Estimates for ideal, clean interfaces

* R-3m NaHoS2(0001) on P4mm BaTiO3(100): ML-estimated r²SCAN+rVV10 work of separation W_sep 0.88 J m⁻²
* Pm-3m ThTe(110) on Ibam Ti6Ge5(010): ML-estimated r²SCAN+rVV10 work of separation W_sep 2.17 J m⁻²
* P-3m1 Sb2Te(0001) on I41/amd WB(001): ML-estimated r²SCAN+rVV10 work of separation W_sep 1.2 J m⁻²
* Fd-3m Fe3O4(111) on Pmmn Cu3Al(100): ML-estimated r²SCAN+rVV10 work of separation W_sep 2.31 J m⁻²
* Ta2C(01-11) (P-3m1) with a ZrRh3(111) (Pm-3m) overlayer: ML-estimated r²SCAN+rVV10 work of separation W_sep 4.31 J m⁻²
* Nb5B6(010) (Cmmm) with a PdHg(101) (P4/mmm) overlayer: ML-estimated r²SCAN+rVV10 work of separation W_sep 3.33 J m⁻²
* LaAsTe(101) (Pnma) with a RuAl(100) (Pm-3m) overlayer: ML-estimated r²SCAN+rVV10 (remark: this method failed a lab check: work of separation) work of separation W_sep 3.06 J m⁻²
* Cmcm Hf3AlN(021) on Fm-3m Au(100): ML-estimated r²SCAN+rVV10 work of separation W_sep 4.04 J m⁻²
* SrMoO4(001) (I4_1/a) with an YMg(100) (Pm-3m) overlayer: ML-estimated r²SCAN+rVV10 (remark: this method failed a lab check: work of separation) work of separation W_sep 3.17 J m⁻²
* Al(111) (Fm-3m) with a ScB12(100) (Fm-3m) overlayer: ML-estimated r²SCAN+rVV10 work of separation W_sep 2.73 J m⁻²
* Pbam Y4C5(100) on Pm-3m NiAl(111): ML-estimated r²SCAN+rVV10 work of separation W_sep 2.01 J m⁻²
* I4/m Ti4O5(100) on Pm-3m BaZrO3(100): ML-estimated r²SCAN+rVV10 (remark: this method failed a lab check: work of separation) work of separation W_sep 1.69 J m⁻²
* PrAlO3(10-14) (R-3c) with a Pd2B(101) (Pnnm) overlayer: ML-estimated r²SCAN+rVV10 (remark: this method failed a lab check: work of separation) work of separation W_sep 1.15 J m⁻²
* TlF(100) (Pbcm) with an AlAs(110) (F-43m) overlayer: ML-estimated r²SCAN+rVV10 work of separation W_sep 0.26 J m⁻²
* LiC(101) (Immm) with a Ru2Si(100) (Pnma) overlayer: ML-estimated r²SCAN+rVV10 (remark: this method failed a lab check: work of separation) work of separation W_sep 2.15 J m⁻²
* HfB12(111) (Fm-3m) with an Ag(111) (Fm-3m) overlayer: ML-estimated r²SCAN+rVV10 work of separation W_sep 2.35 J m⁻²
* CuAlSe2(103) (I-42d) with an YPt3(111) (Pm-3m) overlayer: ML-estimated r²SCAN+rVV10 (remark: this method failed a lab check: work of separation) work of separation W_sep 1.96 J m⁻²
* Ho(10-10) (P6_3/mmc) with a NiB(110) (Cmcm) overlayer: ML-estimated r²SCAN+rVV10 work of separation W_sep 4.04 J m⁻²
* MgAs4(100) (P4_12_12) with a Ru(10-10) (P6_3/mmc) overlayer: ML-estimated r²SCAN+rVV10 (remark: this method failed a lab check: work of separation) work of separation W_sep 2.9 J m⁻²
* Ni3S2(10-11) (R32) with an YZn(110) (Pm-3m) overlayer: ML-estimated r²SCAN+rVV10 work of separation W_sep 2.47 J m⁻²
* ThNi2(10-10) (P6/mmm) with a SrPd2(100) (Fd-3m) overlayer: ML-estimated r²SCAN+rVV10 work of separation W_sep 3.36 J m⁻²
* P42/mnm MoO2(101) on Fd-3m C(110): ML-estimated r²SCAN+rVV10 (remark: this method failed a lab check: work of separation) work of separation W_sep 2.85 J m⁻²
* Rh2P(100) (Fm-3m) with a TiN(100) (Fm-3m) overlayer: ML-estimated r²SCAN+rVV10 work of separation W_sep 3.16 J m⁻²
* Pm-3m BaMoO3(110) on Fd-3m Fe3O4(100): ML-estimated r²SCAN+rVV10 work of separation W_sep 1.72 J m⁻²
* MgF2(110) (P4_2/mnm) with a V3S(101) (I-42m) overlayer: ML-estimated r²SCAN+rVV10 (remark: this method failed a lab check: work of separation) work of separation W_sep 0.85 J m⁻²
* TiP2S6(110) (Fdd2) with a NbSe3(001) (P2_1/m) overlayer: ML-estimated r²SCAN+rVV10 (remark: this method failed a lab check: work of separation) work of separation W_sep 0.32 J m⁻²
* Immm V3B4(112) on Im-3m Nb(111): ML-estimated r²SCAN+rVV10 work of separation W_sep 4.47 J m⁻²
* RbHoSe2(10-14) (R-3m) with a TiN(100) (Fm-3m) overlayer: ML-estimated r²SCAN+rVV10 (remark: this method failed a lab check: work of separation) work of separation W_sep 0.66 J m⁻²
* TbVO4(100) (I4_1/amd) with a Bi2Ru2O7(111) (Fd-3m) overlayer: ML-estimated r²SCAN+rVV10 (remark: this method failed a lab check: work of separation) work of separation W_sep 1.21 J m⁻²
* Fm-3m Co2FeAl(110) on Cmcm Y3Ge4(001): ML-estimated r²SCAN+rVV10 work of separation W_sep 2.68 J m⁻²
* IrGe4(0001) (P3_121) with a V3B2(110) (P4/mbm) overlayer: ML-estimated r²SCAN+rVV10 work of separation W_sep 4.33 J m⁻²
* Ge4As2Te7(0001) (R-3m) with an Y2C(0001) (R-3m) overlayer: ML-estimated r²SCAN+rVV10 (remark: this method failed a lab check: work of separation) work of separation W_sep 2 J m⁻²